Estimated by a model fitted to DFT

Crystal  Symmetry  System  Method  Remark  Result
gallium(III) antimonide  -  interstitial carbon (C_i) diffusion, 2- charge state  ML-estimated r2SCAN  -  migration barrier 0.74 eV
indium monophosphide  -  S_P-Be_In pair  estimated HSE06  -  binding energy (positive if they attract) (Be_In(-1) + S_P(+1) → Be_In–S_P(0)) 0.43 eV
ZnS  F-43m  Sb migration by the vacancy mechanism, zinc-blende, on Zn's site, paired with a vacancy of Zn, charge +1  surrogate r2SCAN  -  migration barrier 1.91 eV
4H-carborundum  P63mc, no. 186  Cr_i-C_i pair  ML-estimated HSE06  shallow levels aren't counted  transition level below conduction band (0/-1) 0.32 eV
monoclinic zirconium(IV) oxide  -  V_Zr-V_Zr pair  estimated HSE06  shallow levels aren't counted  transition level above valence band (0/-1) 1.71 eV
α-quartz germanium(IV) oxide  -  In_Ge-F_O pair  ML-HSE06  -  binding energy (positive if they attract) (between neutral defects) 5.12 eV
zinc monoxide  -  Na_i-F_O pair  surrogate HSE06  -  binding energy (positive if they attract) (F_O(+1) + Na_i(+1) → F_O–Na_i(+2)) -0.53 eV
rhombohedral lithium metatantalate  R3c, no. 161  diffusion of the S_O-V_O complex, neutral charge state  estimated HSE06  -  migration barrier 3.94 eV
CuAu-I ordered InGaAs2  -  pair made of vanadium at an interstitial site and zinc incorporated on the indium sublattice, an ordered alloy  ML-HSE06  shallow levels aren't counted  transition level above valence band (+2/+1) 0.36 eV
hafnium zirconate  Pc, no. 7  Co_i-Ag_Zr pair, an ordered alloy  ML-HSE06  shallow levels aren't counted  transition level above valence band (-1/-2) 3.41 eV
2H-WS2  P63/mmc  Hf on W's site next to Hf on W's site  estimated HSE06  shallow levels aren't counted  transition level above valence band (-2/-3) 1.29 eV
hexagonal boron nitride  -  C_i-Mg_B pair  surrogate HSE06  shallow levels aren't counted  transition level above valence band (+2/+1) 0.11 eV